Properties predicted by machine learning for possibly hypothetical materials (not simulated directly).

Compound & Space group & System & Theory & Thermal-conductivity-weighted median phonon group velocity [km s⁻¹] \\
\hline
HgYAgO₃ & P2₁/m, no. 11 & at T = 300 K & ML-DFT-r2SCAN & 2.1 \\
YAl₃Te₂O₄ & I4/mmm, no. 139 & at T = 300 K & ML-DFT-r2SCAN & 3.1 \\
ordered AlSe₀.₅Te₀.₅ & P3̄m1, no. 164 & at T = 300 K & ML-r²SCAN+rVV10 & 2.1 \\
Hf2Zn3Cu6SnS12 & P-4 & at 300 K & ML-r²SCAN+rVV10 & 2.2 \\
In₂Pt₂O₇ & C2/m, no. 12 & at T = 300 K & ML-DFT-r2SCAN & 2.8 \\
AgZnGaS₃ & Cm, no. 8 & at T = 300 K & ML-DFT-r2SCAN & 2.1 \\
MgV2F12 & Pm-3 & at 300 K & ML-r²SCAN+U & 2.0 \\
BaNi₂(PO₄)₂ & R3̄, no. 148 & at T = 300 K & ML-r²SCAN+U & 2.9 \\
Cl₄P₂S₆ & C2/m, no. 12 & at T = 300 K & ML-DFT-r2SCAN & 1.7 \\
Li₈Ge₂TeSe₇ & P2₁/m, no. 11 & at T = 300 K & ML-r²SCAN+rVV10 & 1.7 \\
Zn₂Cu₄Sn₂TeS₇ & P1̄, no. 2 & at T = 300 K & ML-DFT-r2SCAN & 2.3 \\
AlGeO3 & P-31m & at 300 K & ML-DFT-r2SCAN & 4.5 \\
Mg2CoCr3S8 & R-3m & at 300 K & ML-DFT-r2SCAN & 3.4 \\
LuAgW₂O₈ & C2/m, no. 12 & at T = 300 K & ML-DFT-r2SCAN & 1.8 \\
Cd₂ZnS₃ & Cc, no. 9 & at T = 300 K & ML-r²SCAN+rVV10 & 2.1 \\
AlGa2Cu3Hg6S12 & P1 & at 300 K & ML-DFT-r2SCAN & 1.5 \\
ZnVO₃F & P3̄m1, no. 164 & at T = 300 K & ML-DFT-r2SCAN & 2.8 \\
LaCu2Te2 & Pnma & at 300 K & ML-DFT-r2SCAN & 1.7 \\
Sm₄Co₃ReO₁₂ & P1̄, no. 2 & at T = 300 K & ML-r²SCAN+U & 2.7 \\
thallium tellurite (Tl₂TeO₃) & Pban, no. 50 & at T = 300 K & ML-DFT-r2SCAN & 1.13 \\
Sc₂Ag₂PbCl₁₀ & P2₁, no. 4 & at T = 300 K & ML-r²SCAN+rVV10 & 1.4 \\
Mg₂Ga₂Te₂S₃ & P3̄m1, no. 164 & at T = 300 K & ML-r²SCAN+rVV10 & 2.1 \\
Sr₂ZnIrO₆ & Fm3̄m, no. 225 & at T = 300 K & ML-DFT-r2SCAN & 2.5 \\
Ga₇BiAs₈ & F4̄3m, no. 216 & at T = 300 K & ML-DFT-r2SCAN & 2.1 \\